# Surrogate-model predictions for real and hypothetical materials (not calculations)

ML-r2SCAN with HSE06's shift gives a-Si25.2La8Zr6.8O27.6N32.4 (remark: a learned potential made the glass; this method failed a lab check) a predicted Tauc band gap of 3.76 eV.
ML-r2SCAN with HSE06's shift gives amorphous Al60Co33Ba7 oxynitride with 33% N (remark: a learned potential made the glass; this method failed a lab check) a predicted Tauc band gap of 3.60 eV.
ML-r2SCAN with HSE06's shift predicts that a-Sc17.2Si13.7Zr12O16.5N40.5 (remark: a learned potential made the glass; this method failed a lab check) has a predicted Tauc band gap of 3.30 eV.
ML-r2SCAN with HSE06's shift predicts that a-(Ti0.67Hf0.25Si0.08)O2 (remark: a learned potential made the glass; this method failed a lab check) has a predicted Tauc band gap of 4.15 eV.
ML-r2SCAN with HSE06's shift predicts that amorphous Mg52Si34Ca14 oxynitride with 17% N (remark: a learned potential made the glass; this method failed a lab check) has a predicted Tauc band gap of 4.77 eV.
ML-r2SCAN with HSE06's shift gives a-In-Zn-Sn-W-O (cation ratio In:Zn:Sn:W = 35:34:25:6) (remark: a learned potential made the glass; this method failed a lab check) a predicted Tauc band gap of 2.54 eV.
ML-r2SCAN with HSE06's shift predicts that amorphous Mn52Ta34Si14 oxide (remark: a learned potential made the glass; this method failed a lab check) has a predicted Tauc band gap of 3.97 eV.
ML-r2SCAN with HSE06's shift predicts that a-Zn48.4Al7.2O14.6N29.7 (remark: a learned potential made the glass; this method failed a lab check) has a predicted Tauc band gap of 1.96 eV.
ML-r2SCAN with HSE06's shift gives a-Zn33B15.5O41.7N9.8 (remark: a learned potential made the glass; this method failed a lab check) a predicted Tauc band gap of 3.10 eV.
ML-r2SCAN with HSE06's shift predicts that a-Se-Ge-Te (31 at.% Ge and 8 at.% Te, balance Se) (remark: a learned potential made the glass; this method failed a lab check) has a predicted Tauc band gap of 1.42 eV.
ML-r2SCAN with HSE06's shift gives a-Ti-Nb-Bi-O (cation ratio Ti:Nb:Bi = 76:18:6) (remark: a learned potential made the glass; this method failed a lab check) a predicted Tauc band gap of 3.93 eV.
ML-r2SCAN with HSE06's shift predicts that a-B-Ca-O (cation ratio B:Ca = 58:42) (remark: a learned potential made the glass; this method failed a lab check) has a predicted Tauc band gap of 6.63 eV.